Estimates for ideal, clean interfaces

hexagonal GaS (0001) with a pyrite-type PdAs₂ (100) overlayer
functional: ML-predicted r2SCAN+rVV10
remark: this method failed a lab check: work of separation
W_sep: 0.27 J/m²

trigonal La₂O₃ (0001) with a rhombohedral RbSmO₂ (10-14) overlayer
functional: ML-predicted r2SCAN+rVV10
W_sep: 0.88 J/m²

hexagonal WS₂ (0001) with a hexagonal NbSi₂ (10-10) overlayer
functional: ML-predicted r2SCAN+rVV10
remark: this method failed a lab check: work of separation
W_sep: 0.93 J/m²

monoclinic Ta₂Te₃ (20-1) with a monoclinic TaSe₃ (10-2) overlayer
functional: ML-predicted r2SCAN+rVV10
W_sep: 0.27 J/m²

cubic YH₂ (111) with an orthorhombic CoB (001) overlayer
functional: ML-predicted r2SCAN+rVV10
W_sep: 2.8 J/m²

Fm-3m PaN(100) on Fd-3m Si(100)
functional: ML-predicted r2SCAN+rVV10
remark: this method failed a lab check: work of separation
W_sep: 1.99 J/m²

P42/mnm TiO2(100) on P3121 BeF2(10-10)
functional: ML-predicted r2SCAN+rVV10
W_sep: 1.46 J/m²

P63/mmc Ti2AlC(0001) on Imm2 SrSi6N8(010)
functional: ML-predicted r2SCAN+rVV10
remark: this method failed a lab check: work of separation
W_sep: 3.63 J/m²

cubic LaH₂ (111) with a tetragonal Nb₄O₅ (201) overlayer
functional: ML-predicted r2SCAN+rVV10
W_sep: 2 J/m²

orthorhombic AuSn₄ (010) with an orthorhombic CaTi₂O₄ (001) overlayer
functional: ML-predicted r2SCAN+rVV10
W_sep: 1.31 J/m²

orthorhombic RbO (011) with a monoclinic SrBi₂O₄ (100) overlayer
functional: ML-predicted r2SCAN+rVV10
W_sep: 0.22 J/m²

Fm-3m Co2FeAl(111) on P42/mnm FeF2(110)
functional: ML-predicted r2SCAN+rVV10
remark: this method failed a lab check: work of separation
W_sep: 1.06 J/m²

Li₂O (110)/Ru (0001) interface
functional: ML-predicted r2SCAN+rVV10
remark: this method failed a lab check: a work of adhesion's change between two substrates
W_sep: 1.4 J/m²

cubic InSb (111)A with a hexagonal Be (0001) overlayer
functional: ML-predicted r2SCAN+rVV10
remark: this method failed a lab check: work of separation
W_sep: 0.95 J/m²

trigonal SnS₂ (0001) with an orthorhombic BaSiO₃ (001) overlayer
functional: ML-predicted r2SCAN+rVV10
W_sep: 0.29 J/m²

hexagonal VB₂ (10-11) with a hexagonal LiPd (0001) overlayer
functional: ML-predicted r2SCAN+rVV10
W_sep: 2.79 J/m²